Learned estimates of DFT results for possibly hypothetical materials:

Crystal & Functional & Remark & Formation energy [eV/atom] \\
\hline
melt-quenched amorphous silicon lanthanum titanium oxide (La/(Si+La+Ti) = 0.28, Ti/(Si+La+Ti) = 0.1) & ML-r2SCAN & a learned potential made the glass & -3.17 \\